# Output of a DFT surrogate

Task: estimate the ML-DD-r²SCANH result for rhombohedral La$_{7}$BiO$_{12}$ (space group R$\bar{3}$).
Answer: excess of the least direct gap over the band gap by DD-r2SCANH 0.051 eV